# Approximate values from a learned model for materials that may not exist

Within ML-r2SCAN with HSE06's shift, non-crystalline 69.5La₂O₃–30.5SiO₂ (mol%) (remark: a learned potential made the glass; this method failed a lab check) is found to have an estimated Tauc-plot optical bandgap of 5.25 eV.
Within ML-r2SCAN+rVV10 with HSE06 band edges, the Ni (100)/single-layer α-In₂Se₃ (octahedral In down) junction (remark: this method failed a lab check) is found to have an electron injection barrier of 0.02 eV.
Within ML-r2SCAN+D3, non-crystalline Ge₈Si₉S₈₃ (remark: a learned potential made the glass) is found to have a formation energy E_f of -0.20 eV atom⁻¹.
Within ML-r2SCAN+rVV10, non-crystalline 78.6Ta₂O₅–21.4GeO₂ (mol%) (remark: a learned potential made the glass) is found to have a Young's modulus E of 89 GPa.
Si0.90625Sn0.09375/Si0.34375Ge0.65625 on Si(001) was studied in ML-HSE06 + SOC (remark: this method failed a lab check), where its conduction band offset (Si₀.₃₄₃₇₅Ge₀.₆₅₆₂₅ relative to Si₀.₉₀₆₂₅Sn₀.₀₉₃₇₅) equals 0.27 eV.
Mn₂GeI₆ [P3̄1m] was studied in ML-r2SCAN+U+rVV10, where its effective mass of electrons equals 1.15 m_e.
A neutral O-site vacancy in strontium iron iridium oxide (Sr₆FeIr₂O₁₂) [C2/m] (O-rich chemical potentials) was studied in ML-r²SCAN, where its ΔEf equals 3.13 eV.
the Sc (0001)/single-layer MoTe₂ junction was studied in ML-r2SCAN+rVV10, where its rigid work of separation equals 1.64 J/m^2.